Values estimated by a neural network for known or invented materials (not calculations).

1. face-centered cubic palladium, Bi as a dilute alloying solute: ML-DFT-r2SCAN solution energy E$_{sol}$ (elemental solute reference) -0.96 eV
2. monolayer SnS2 on Cu3Au(111): ML-r2SCAN+rVV10 unrelaxed work of adhesion 1.33 J/m²
3. C$_{26}$H$_{30}$O$_{19}$ (C2): ML-DFT-r2SCAN r2SCAN high-frequency relative permittivity 2.56
4. Bi2Sb2Rh2S5O5 (P-1): ML-DFT-r2SCAN bulk modulus K 54 GPa
5. Na$_{2}$Y$_{2}$B$_{2}$TeO$_{10}$ (P2$_{1}$/c), paired B-on-O and O-on-B antisites, charge: 0: ML-DFT-r2SCAN formation energy of a close antisite pair 9.05 eV
6. Ca$_{2}$In$_{6}$Fe$_{7}$W$_{3}$O$_{29}$ (P321), V$_{O}^{0}$ center, at the O-rich extreme: ML-DFT-r2SCAN E$_{form}$ 3.76 eV
7. ZnMnF$_{4}$ (Cc): ML-r2SCAN+U (remark: without LO-TO splitting) ω$_{max}$(Γ) 486 cm^-1
8. NaPbRhF$_{6}$ (P4$_{2}$nm), Sr$_{Pb}$ center, at the chemical potential limit most favorable to the defect: ML-r2SCAN with HSE06 band edges (remark: further charges may be stable) defect formation enthalpy with the Fermi energy at midgap 0.09 eV
9. Mg$_{2}$Cu (Pc): ML-DFT-r2SCAN orientation-averaged linear expansion coefficient α(300 K) 18.0 ×10⁻⁶ K⁻¹
10. CsTlSiP$_{2}$S (C2/m): ML-r2SCAN+rVV10 estimated bandgap 1.38 eV
11. Zn3CdS4 (R3m): ML-DFT-r2SCAN direction-averaged phonon thermal conductivity of the isotopically pure crystal at 300 K from the Boltzmann transport equation with r2SCAN 12.2 W/m-K
12. InP(001)–TiIr interface: ML-r2SCAN with HSE06 band edges (remark: this method failed a lab check) barrier height Φ$_{Bn}$ 0.26 eV
13. a-Al$_{2}$O$_{3}$/AlSi interface, with 4.5 interfacial O atoms per nm²: ML-DFT-r2SCAN (remark: a learned potential made the glass) unrelaxed W$_{sep}$ 2.62 J/m²
14. Si$_{0.6}$Al$_{0.3}$Sr$_{0.1}$O$_{1.407}$N$_{0.229}$ glass: an ML model of a learned potential density 2.76 g/cm3
15. P-3m1 SrMg2As2(10-11) on P63/mmc InSe(0001): ML-r2SCAN+rVV10 with HSE06 band edges valence band step from InSe to SrMg$_{2}$As$_{2}$ 1.36 eV
16. As5Sb2 (P-3m1): ML-DFT-HSE06 estimated bandgap 0.00 eV
17. 1L Bi$_{2}$Se$_{3}$/TiSe$_{2}$ interface: ML-r2SCAN+rVV10 with HSE06 band edges (remark: this method failed a lab check) barrier height Φ$_{Bn}$ 0.00 eV
18. CuAu(101)/YVO$_{4}$(100) (zircon type) stack: ML-r2SCAN+rVV10 with HSE06 band edges barrier height Φ$_{Bn}$ 0.49 eV
19. Sr$_{13}$La$_{2}$Mg$_{2}$Pd$_{2}$Ti$_{6}$O$_{35}$ (Cm): ML-DFT-r2SCAN formation energy per atom -3.04 eV atom⁻¹
20. zinc monosulfide (P3m1), O$_{S}$ center: ML-r2SCAN with HSE06 band edges (remark: further charges may be stable) (0/1−) CTL above the VBM 3.41 eV
21. Si3N4 (P63/m), interstitial H: ML-DFT-r2SCAN (remark: further charges may be stable) (1+/0) CTL above the VBM 3.37 eV
22. elemental manganese (P4$_{1}$32), W as a dilute alloying solute: ML-DFT-r2SCAN solution energy E$_{sol}$ (elemental solute reference) 0.62 eV
23. C$_{13}$H$_{8}$AgF$_{3}$N$_{4}$O$_{3}$S$_{2}$ (P-1): ML-r2SCAN+rVV10 bulk modulus K 16.2 GPa
24. Ba$_{7}$SnGe$_{4}$Te$_{7}$S$_{7}$O$_{2}$ (P-42m): ML-r2SCAN+rVV10 effective mass of a hole (m*$_{h}$) 1.39 m0